| formula | symmetry | case | method | remark | result |
|---|---|---|---|---|---|
| C5H5AgFN5O4 | P-1 | - | ML-r2SCAN+rVV10 | - | electron effective mass 6.1 m_e |
| BaCu2Te2 | Pnma | copper-on-barium antisite (Cu_Ba) | ML-HSE06 | further charges may be stable | transition level above valence band (0/-1) 0.00 eV |
| Sr2HfO4 | Cmce | neutral vacant hafnium site (Va_Hf), Hf-rich limit | ML-r2SCAN | - | formation energy 16.32 eV |
| LaTlMg4 | F-43m | - | ML-r2SCAN | - | plasma frequency 2.88 eV |
| GeRh3B2 | P6/mmm | Rh and Ge on each other's sites, charge: 0 | ML-r2SCAN | - | energy to exchange two nearby atoms 2.57 eV |
| (111)-oriented NaNi7 surface | Fm-3m | - | ML-r2SCAN | - | surface energy 1.39 J/m2 |
| Sc2In4Si6S23 | P1 | - | ML-r2SCAN | - | electron effective mass 4.2 m_e |
| Si with an a-Hf0.8Zr0.2O2 overlayer | - | - | ML-r2SCAN with hybrid band edges, after melting in r2SCAN | this method failed a lab check | electron barrier 1.42 eV |